a-Si20.5Al12.8Mg3.3O63.4 / ML-DFT (r2SCAN) (remark: a learned potential made the glass) / ΔEf: -2.97 eV per atom
Ni3Cr2O6(001) surface in #12 / ML-r2SCAN+U / surface energy: 1.46 J/m^2
amorphous Zn0.6Sc0.4O1.2 on GaAs / ML-r2SCAN with hybrid band edges (remark: a learned potential made the glass; this method failed a lab check) / conduction-edge offset (insulator relative to the semiconductor): 0.64 eV
Ga3AsO3 in #160 / ML-DFT (r2SCAN) / estimated band gap Eg: 0.50 eV
InGaP2(110) with a MoAl5 overlayer / ML-DFT (r2SCAN) / interfacial energy: 0.97 J/m^2
Ca3LaNi4Pt2 in #66 / ML-DFT (r2SCAN) / estimated band gap Eg: 0.00 eV
Ni4GeB in Pnma / ML-DFT (r2SCAN) / shear modulus G: 66 GPa
Ba2PtSe in #166, neutral Ba vacancy (VBa), barium-rich environment / ML-r2SCAN+rVV10 / formation energy: 5.75 eV
Zn2NF in Fd-3m, interstitial Zn, in the growth that favours it most / ML-r2SCAN with HSE06 band edges (remark: further charges may be stable) / formation energy for EF in the middle of the band gap: 1.54 eV
BaTe2O5 in P21/c / ML-DFT (r2SCAN) / estimated band gap Eg: 3.74 eV
Fddd TiSi2(010) on P-43m Cu3VS4(110) / ML-r2SCAN+rVV10 with HSE06 band edges (remark: this method failed a lab check) / φBn: 0.76 eV
ThHfCN(10-14) surface in #160 / ML-DFT (r2SCAN) / work function: 2.07 eV
LiPb3GeSe4I3 in #173 / ML-hybrid DFT (HSE06) / estimated band gap Eg: 2.51 eV
amorphous H55In25B18C2 at 2.236 g/cm³ / ML-r2SCAN+rVV10 (remark: a learned potential made the glass) / E: 100 GPa
Sc2Pt4ZnIn in #166 / ML-DFT (r2SCAN) / shear modulus G: 29.4 GPa
a-Zn27.8In13.7Al4.1O54.4 / ML-r2SCAN+rVV10 (remark: a learned potential made the glass) / material density: 5.82 g/cm³